AsBO6Si [C2, monoclinic]
functional: ML-r²SCAN+rVV10
θ_D: 513 K

BaC2Pt2 [I4/mmm, tetragonal]
functional: ML-r2SCAN
θ_D: 258 K